Estimates for ideal, clean interfaces

Within ML-r²SCAN+rVV10, the AlPO4 (10−12)–La (111) interface (remark: this method failed a lab check: a work of adhesion's change between two substrates) is found to have a work of separation W_sep of 1.7 J m-2.

Within ML-r²SCAN+rVV10, SrSn (001) (Cmcm) on top of ScAlN2 (100) (Pmc2_1) [wurtzite (11-20)] (remark: this method failed a lab check: work of separation) is found to have a work of separation W_sep of 1 J m-2.

Within ML-r²SCAN+rVV10, PrCuS2 (001) (P2_1/c) on top of ZrO2 (110) (Pca2_1) is found to have a work of separation W_sep of 1.1 J m-2.

Within ML-r²SCAN+rVV10, the LiAlO2 (100)–La (001) interface (remark: this method failed a lab check: a work of adhesion's change between two substrates) is found to have a work of separation W_sep of 0.5 J m-2.

Within ML-r²SCAN+rVV10, MnAl (201) (P4/mmm) on top of MoO2 (100) (P2_1/c) is found to have a work of separation W_sep of 2.1 J m-2.

Within ML-r²SCAN+rVV10, In (101) (I4/mmm) on top of Ba2ZnAs2 (110) (Ibam) (remark: this method failed a lab check: work of separation) is found to have a work of separation W_sep of 0.8 J m-2.

Within ML-r²SCAN+rVV10, P21/m ZrTe3(001) on Fm-3m YP(100) is found to have a work of separation W_sep of 0.7 J m-2.

Within ML-r²SCAN+rVV10, P-3m1 NiTe2(0001) on P6/mmm YCu5(0001) is found to have a work of separation W_sep of 1.8 J m-2.

Within ML-r²SCAN+rVV10, NbN (10-10) (P-6m2) on top of Mo2C (101) (Pbcn) is found to have a work of separation W_sep of 3.5 J m-2.

Within ML-r²SCAN+rVV10, MoP2 (010) (Cmc2_1) on top of Pd4S (100) (P-42_1c) is found to have a work of separation W_sep of 3.1 J m-2.

Rh (111) (Fm-3m) on top of AlF3 (0001) (R-3c) was studied in ML-r²SCAN+rVV10 (remark: this method failed a lab check: work of separation), where its work of separation W_sep equals 0.4 J m-2.

Pt3Si (110) (C2/m) on top of Ge (100) (Fd-3m) was studied in ML-r²SCAN+rVV10 (remark: this method failed a lab check: work of separation), where its work of separation W_sep equals 2.5 J m-2.